Rough figures, taken from calculations and perturbed at random

Calculations on interstitial N in the 0 charge state in InP in F-43m (zinc-blende, unpaired electrons: 1) with approximate r2SCAN (remark: In r2SCAN, at the highest saddle, a mostly filled level lies 0.20 eV above the host's conduction edge, so with that method's gap the defect may not hold this charge there) yield a migration barrier (in all three dimensions) of 0.88 eV.